Estimates, from a fitted model

CrAgTe2 (I-42d, tetragonal)    ML-estimated fundamental gap    0.02 eV